Ti4PdPt5 (space group C2/m) | ML-r2SCAN meta-GGA | rms Fermi velocity: 2.72 ×10⁵ m/s
GaGe₂Y₈ (space group Imm2) | ML-r2SCAN meta-GGA | rms Fermi velocity: 1.92 ×10⁵ m/s
Nb₃Rh₂Ta₃ (space group Pmm2) | ML-r2SCAN meta-GGA | rms Fermi velocity: 4.62 ×10⁵ m/s
HfRh2Pt6 (space group I212121) | ML-r2SCAN meta-GGA | rms Fermi velocity: 3.17 ×10⁵ m/s
AuGa₃Ni (space group C2/m) | ML-r2SCAN meta-GGA | rms Fermi velocity: 8.1 ×10⁵ m/s
MoN₄Ti₂ (space group Pnma) | ML-r2SCAN meta-GGA | rms Fermi velocity: 2.99 ×10⁵ m/s
ZnNiCuAs (space group F-43m) | ML-r2SCAN meta-GGA | rms Fermi velocity: 6.99 ×10⁵ m/s
Mg₃Rh₁₂Sc (space group P4/mmm) | ML-r2SCAN meta-GGA | rms Fermi velocity: 3.76 ×10⁵ m/s
Au₂Fe₃Ir₄ (space group C2/m) | ML-r2SCAN meta-GGA | rms Fermi velocity: 3.44 ×10⁵ m/s
Cr₈NaS₁₆ (space group P-3m1) | ML-r²SCAN+rVV10 | rms Fermi velocity: 1.74 ×10⁵ m/s
AgPd₁₄Te (space group C2/c) | ML-r2SCAN meta-GGA | rms Fermi velocity: 2.34 ×10⁵ m/s
La2Rh3IrAs4 (space group P-4m2) | ML-r2SCAN meta-GGA | rms Fermi velocity: 3.71 ×10⁵ m/s
Sr2Ca4Y2Pt4Rh5 (space group P3m1) | ML-r2SCAN meta-GGA | rms Fermi velocity: 3.84 ×10⁵ m/s
Al₂TaV (space group P4/mmm) | ML-r2SCAN meta-GGA | rms Fermi velocity: 4.92 ×10⁵ m/s
NbPd₆Ti (space group P4/mmm) | ML-r2SCAN meta-GGA | rms Fermi velocity: 2.51 ×10⁵ m/s
CGaNbV (space group P6₃mc) | ML-r2SCAN meta-GGA | rms Fermi velocity: 4.04 ×10⁵ m/s